Ca4TiTe4O14·5H2O (P1, triclinic) was studied in ML-HSE06 hybrid DFT, where its estimated band gap equals 4.4 eV.
LiMgCdBeScSe5 (Pm, monoclinic) was studied in ML-HSE06 hybrid DFT, where its estimated band gap equals 2.3 eV.
ordered Ba6Ga1.5Al0.5TeO12 (P63/m, hexagonal) was studied in ML-HSE06 hybrid DFT, where its estimated band gap equals 4.4 eV.
Within ML-G0W0 with spin-orbit coupling, K2AuAsS4 (I4mm, tetragonal) is found to have an estimated band gap of 2.9 eV.
Within ML-HSE06 hybrid DFT, SrCaMnTeO6 (F-43m) is found to have an estimated band gap of 2.4 eV.
Within ML-HSE06 hybrid DFT, CrCo2Mn3(PO4)6 (P1, triclinic) is found to have an estimated band gap of 2.0 eV.
Within ML-HSE06 hybrid DFT, lanthanum(III) molybdate (La2Mo3O12) (C222, orthorhombic) is found to have an estimated band gap of 5.1 eV.
Within ML-HSE06 hybrid DFT, Cu2HgTiS4 (I-42m, tetragonal) is found to have an estimated band gap of 1.6 eV.
TlSe6I2 (P-1, triclinic) was studied in ML-HSE06 hybrid DFT, where its estimated band gap equals 1.3 eV.
Zr5Te3S (I4/mmm, tetragonal) was studied in ML-HSE06 hybrid DFT, where its estimated band gap equals 0.0 eV.
AlZnGa7Te6S7 (P-1, triclinic) was studied in ML-G0W0 with spin-orbit coupling, where its estimated band gap equals 2.6 eV.
RbCu3Cr8Se16 (R3m) was studied in ML-HSE06 hybrid DFT, where its estimated band gap equals 0.0 eV.
FeZr2Rh9 (P4/mmm, tetragonal) was studied in ML-HSE06 hybrid DFT, where its estimated band gap equals 0.0 eV.
NiIn2O4 (Pnma, orthorhombic) was studied in ML-HSE06 hybrid DFT, where its estimated band gap equals 2.1 eV.
Ga2ClF5 (P4/mmm) was studied in ML-DD-RSH-CAM with spin-orbit coupling, where its estimated band gap equals 8.3 eV.
Within ML-HSE06 hybrid DFT, CaCoPN (P4/nmm, tetragonal) is found to have an estimated band gap of 0.0 eV.
Mg2Sn2As3P (P2) was studied in ML-DD-RSH-CAM with spin-orbit coupling, where its estimated band gap equals 1.6 eV.
K2Cu3S2I (R-3m, rhombohedral) was studied in ML-HSE06 hybrid DFT, where its estimated band gap equals 2.8 eV.
Sr13Ca2Sb2P4I12 (Imm2, orthorhombic) was studied in ML-HSE06 hybrid DFT, where its estimated band gap equals 1.9 eV.
Within ML-HSE06 hybrid DFT, CsIn2Br3 (Cmcm, orthorhombic) is found to have an estimated band gap of 2.2 eV.
Within ML-HSE06 hybrid DFT, Cs2Po(OH)6 (R-3, rhombohedral) is found to have an estimated band gap of 4.1 eV.
Sr3Ca6PbO5 (Cmcm, orthorhombic) was studied in ML-HSE06 hybrid DFT, where its estimated band gap equals 0.1 eV.
Within ML-HSE06 hybrid DFT, GeYCuS3 (P21/m) is found to have an estimated band gap of 1.9 eV.
Within ML-HSE06 hybrid DFT, Ba4Bi2O (P21/m) is found to have an estimated band gap of 0.8 eV.
Within ML-HSE06 hybrid DFT, In3Ga2F9 (R-3c, rhombohedral) is found to have an estimated band gap of 4.4 eV.
Within ML-HSE06 hybrid DFT, ordered Mg0.8Cd0.2S (R-3m, rhombohedral) is found to have an estimated band gap of 2.9 eV.
Within ML-DD-r2SCANH with spin-orbit coupling, C44H24N4 (P-1, triclinic) is found to have an estimated band gap of 2.6 eV.
ordered CsIn0.5Al0.5Te2 (Cc, monoclinic) was studied in ML-HSE06 hybrid DFT, where its estimated band gap equals 2.4 eV.
Ca3CoSiSe7 (P63, hexagonal) was studied in ML-HSE06 hybrid DFT, where its estimated band gap equals 0.4 eV.
Within ML-HSE06+D3, YAuGeS3 (Cmcm, orthorhombic) is found to have an estimated band gap of 1.3 eV.
Ag2ScCl6 (R-3) was studied in ML-HSE06 hybrid DFT, where its estimated band gap equals 0.0 eV.
GdSbO4 (P2/c, monoclinic) was studied in ML-HSE06 hybrid DFT, where its estimated band gap equals 4.3 eV.